Properties predicted by machine learning for real and hypothetical materials:

When a tantalum nitride (11-20) (P-6m2)/tungsten diselenide (0001) stack is calculated with ML-r2SCAN+rVV10, the interface dipole is 0.5 eV.

We ran ML-r2SCAN on TiZr2 (space group P-3m1, No. 164) and found that its ε2 at 5 eV excluding the intraband (Drude) term is 7.7.

When Ge7La3Mn2 (space group Cmmm, No. 65) is calculated with ML-r2SCAN, the spontaneous magnetization is 0.01 T.

We ran ML-r2SCAN on AuMg4Se3 (space group R-3m, No. 166) and found that its atomic volume is 21 Å³/atom.

When NaO3S2TlW (space group Pmn21, No. 31) (at 300 K) is calculated with ML-r2SCAN, the anharmonic phonon line width in % of frequency (heat-capacity-weighted average) is 6.9.

We ran ML-r2SCAN on NiPtRhZr (space group Pmmm, No. 47) and found that its ε2 at 3 eV excluding the intraband (Drude) term is 28.

We ran ML-r2SCAN on CuOsSnTe2Ti (space group P4212, No. 90) and found that its vibrational free energy F_vib at T = 298 K is -36 meV per atom.

We ran ML-r2SCAN on Cu2La2Mg (space group Cmmm, No. 65) and found that its volume-normalised absorption cross-section of a small spherical particle in water over 400–700 nm is 25 μm²/μm³.

When K2Se3Zr (space group Cmc21, No. 36) is calculated with ML-r2SCAN, the band gap Eg neglecting spin-orbit coupling (r2SCAN) is 1.9 eV.

When Lu2O5S2Ti2 (space group I4/mmm, No. 139) is calculated with ML-r2SCAN, the polaronic binding energy of a conduction electron is 142 meV.

When C8TaTi7 (space group Fm-3m, No. 225) is calculated with ML-r2SCAN (remark: probably metallic, and in good metals electrons carry most of the heat), the minimum lattice thermal conductivity is 2.5 W m-1 K-1.

When BaCaGeS4 (space group P21/m, No. 11) is calculated with ML-r2SCAN+rVV10 shifted to the HSE06 gap, the refractive index at 589 nm is 2.3.

We ran ML-r2SCAN+rVV10 and r2SCAN on CaSr4Te5 (space group I4, No. 79) and found that its max. thickness-shear k² is 0 %.

We ran ML-HSE06 on Be2In4S10Se2SnY2 (space group P-1, No. 2) and found that its electronic part of the polarisability (αel) is 65 Å³ per formula unit.

We ran ML-r2SCAN on Cu2NiPd3 (space group Cmmm, No. 65) and found that its ρλ figure of merit along the worst transport axis is 13 ×10⁻¹⁶ Ω m².

We ran ML-r2SCAN+rVV10 on amorphous Y0.48Zr0.3Hf0.22O1.76 (remark: a learned potential made the glass) and found that its mean cationic coordination number ⟨CN⟩ is 6.4.

We ran ML-r2SCAN+rVV10 with HSE06 band edges on a copper dopant on a beryllium site in BeCd3Te4 (space group I-42m, No. 121) (remark: further charges may be stable) and found that its charge-state transition level (0/1-) under the CBM is 1.7 eV.

We ran ML-r2SCAN+rVV10 on a rhombohedral molybdenum disulfide (0001)/lanthanum oxyfluoride (100) stack, lattice match 2 and found that its interface dipole is 0.3 eV.

We ran ML-r2SCAN on C3Ca6Cd6Rh4Si2 (space group Cmmm, No. 65) and found that its rms electron group velocity at EF is 4.3 ×10⁵ m/s.

When a lutetium vacancy in LuSe2Tl (space group R-3m, No. 166) (in the growth that favours it most) is calculated with ML-r2SCAN+rVV10 with HSE06 band edges (remark: further charges may be stable), the charge-state 0 formation energy (EF at the VB maximum) is 1.1 eV.

We ran ML-r2SCAN on Ra2RhO4 (space group I41/acd) and found that its vibrational free energy F_vib at T = 298 K is -1 meV per atom.

When C4HfNb4 (space group P21/m, No. 11) is calculated with ML-r2SCAN, the elastic modulus c11 is 464 GPa.

When KTaO3 (potassium tantalate) (space group Cmcm, No. 63) is calculated with ML-r2SCAN shifted to the HSE06 gap, the static index of refraction (electronic only) is 2.0.

We ran ML-HSE06 on BaF6NaY (space group P-31c, No. 163) and found that its electronic part of the polarisability (αel) is 10 Å³ per formula unit.